Estimates for ideal, clean interfaces

P4/mmm Ba2Nb5O9(001) on R-3m PdCoO2(0001)
functional: ML-r²SCAN+rVV10
interfacial work of separation: 3.57 J/m^2

pyrochlore La2Zr2O7(110) deposited on spinel MgSc2S4(110)
functional: ML-r²SCAN+rVV10
interfacial work of separation: 0.77 J/m^2

tetragonal SnO2(100) deposited on perovskite GdScO3(001)
functional: ML-r²SCAN+rVV10
interfacial work of separation: 2.47 J/m^2

tetragonal Nb3B2(110) deposited on hexagonal Cr2AlC(0001)
functional: ML-r²SCAN+rVV10
interfacial work of separation: 5.22 J/m^2

hexagonal Ti2AlC(0001) deposited on TaN(11-20) (P-6m2)
functional: ML-r²SCAN+rVV10
interfacial work of separation: 4.11 J/m^2

orthorhombic Sr2SnS4(010) deposited on tetragonal AlInAs2(100) [zincblende (110)]
functional: ML-r²SCAN+rVV10
interfacial work of separation: 0.77 J/m^2

trigonal Nd2O2Se(01-11) deposited on tetragonal Pb2ZrTiO6(110) [perovskite (100)]
functional: ML-r²SCAN+rVV10
interfacial work of separation: 1.5 J/m^2

cubic InAs(110) deposited on hexagonal LaSeF(10-10)
functional: ML-r²SCAN+rVV10
interfacial work of separation: 0.37 J/m^2

hexagonal Pt2Si3(0001) deposited on orthorhombic W2C(101)
functional: ML-r²SCAN+rVV10
interfacial work of separation: 4.07 J/m^2

Cmc21 Cs2Se3(110) on P-3m1 Nd2O2Se(0001)
functional: ML-r²SCAN+rVV10
interfacial work of separation: 0.49 J/m^2

CaCu5-type ThIr5(11-21) deposited on fcc Au(111)
functional: ML-r²SCAN+rVV10
interfacial work of separation: 2.97 J/m^2

orthorhombic Ir2Si(010) deposited on rock-salt HoS(100)
functional: ML-r²SCAN+rVV10
interfacial work of separation: 2.29 J/m^2

I-42m Ag2ZnSnS4(103) on Fd-3m Ge(110)
functional: ML-r²SCAN+rVV10
interfacial work of separation: 1.33 J/m^2

F-43m GaSb(100) on I4/m Ba2CaWO6(110)
functional: ML-r²SCAN+rVV10
interfacial work of separation: 1.43 J/m^2

I4/mmm NbPd3(112) on P63/mmc Cr2AlC(0001)
functional: ML-r²SCAN+rVV10
interfacial work of separation: 5 J/m^2

Pt(001) on TiAl-ended Ti3AlC(001) (antiperovskite structure)
functional: ML-r²SCAN+rVV10
remark: this method has passed no lab check, and failed one on pairs that react
interfacial work of separation: 5.28 J/m^2

cubic TaN(100) deposited on cubic RbMnF3(100)
functional: ML-r²SCAN+rVV10
remark: this method failed a lab check: work of separation
interfacial work of separation: 1.42 J/m^2

R-3m PtTe(0001) on P4mm BaTiO3(100)
functional: ML-r²SCAN+rVV10
remark: this method failed a lab check: work of separation
interfacial work of separation: 0.55 J/m^2

B2 YAg(111) deposited on CsCl-type NdZn(100)
functional: ML-r²SCAN+rVV10
interfacial work of separation: 2.36 J/m^2

La(001)/HfGeO4(001)
functional: ML-r²SCAN+rVV10
remark: this method failed a lab check: a work of adhesion's change between two substrates
interfacial work of separation: 2.9 J/m^2

fcc Pt(110) deposited on tetragonal CuGaSe2(101)
functional: ML-r²SCAN+rVV10
remark: this method failed a lab check: work of separation
interfacial work of separation: 2.05 J/m^2

hexagonal Zr(0001) deposited on tetragonal Bi2O2Se(101)
functional: ML-r²SCAN+rVV10
remark: this method failed a lab check: work of separation
interfacial work of separation: 4.53 J/m^2

Li(110) on Sn-ended Zr2SnC(0001) (211 MAX structure)
functional: ML-r²SCAN+rVV10
remark: this method has passed no lab check, and failed one on pairs that react
interfacial work of separation: 2.29 J/m^2

cubic FeNi3(110) deposited on cubic BaSnO3(100)
functional: ML-r²SCAN+rVV10
remark: this method failed a lab check: work of separation
interfacial work of separation: 2.26 J/m^2